{"compound": "Cu2As2TeSe3", "space_group": "C2, no. 5", "system": "(11-1) slab", "method": "ML-r2SCAN+rVV10", "surface energy [J/m²]": 0.38}
{"compound": "PdSiB", "space_group": "Cmcm, no. 63", "system": "(010) slab", "method": "ML-DFT-r2SCAN", "surface energy [J/m²]": 1.09}
{"compound": "samarium orthovanadate", "space_group": "P21/c, no. 14", "system": "(11-1) slab", "method": "ML-DFT-r2SCAN", "surface energy [J/m²]": 0.68}
{"compound": "Zn3Ti2O7", "space_group": "Cmc21", "system": "(010) surface", "method": "ML-DFT-r2SCAN", "surface energy [J/m²]": 1.14}
{"compound": "Sr2La3Ge10Rh10", "space_group": "I4/mmm, no. 139", "system": "(104) slab", "method": "ML-DFT-r2SCAN", "surface energy [J/m²]": 1.17}
{"compound": "CuAs", "space_group": "P63/mmc, no. 194", "system": "(10-10) slab", "method": "ML-DFT-PBEsol", "surface energy [J/m²]": 0.62}
{"compound": "Zr2CY", "space_group": "P4/mmm", "system": "(101) surface", "method": "ML-DFT-PBEsol", "surface energy [J/m²]": 1.63}
{"compound": "Na2Pb2Hf2O7", "space_group": "P-3", "system": "(0001) surface", "method": "ML-DFT-r2SCAN", "surface energy [J/m²]": 0.14}
{"compound": "Hf2Th2C2O3", "space_group": "R-3m, no. 166", "system": "(0001) slab", "method": "ML-DFT-r2SCAN", "surface energy [J/m²]": 0.72}
{"compound": "Y3Mo(PO4)4", "space_group": "P1, no. 1", "system": "(001) slab", "method": "ML-DFT-r2SCAN", "surface energy [J/m²]": 0.77}
{"compound": "AgGa5Sn", "space_group": "P4/mmm, no. 123", "system": "(110) slab", "method": "ML-DFT-r2SCAN", "surface energy [J/m²]": 0.43}
{"compound": "Ti2Zn3", "space_group": "P4/m, no. 83", "system": "(100) slab", "method": "ML-DFT (LDA)", "surface energy [J/m²]": 1.97}
{"compound": "Y2SnS4", "space_group": "C2/m, no. 12", "system": "(010) slab", "method": "ML-r2SCAN+rVV10", "surface energy [J/m²]": 0.54}
{"compound": "LuFe3Be2", "space_group": "P6/mmm", "system": "(11-22) surface", "method": "ML-DFT-PBEsol", "surface energy [J/m²]": 2.51}
{"compound": "SrAgAl4", "space_group": "Cmcm, no. 63", "system": "(111) slab", "method": "ML-DFT-r2SCAN", "surface energy [J/m²]": 0.89}
{"compound": "Pb3Bi2Sb6", "space_group": "Fddd, no. 70", "system": "(001) slab", "method": "ML-r2SCAN+rVV10", "surface energy [J/m²]": 0.38}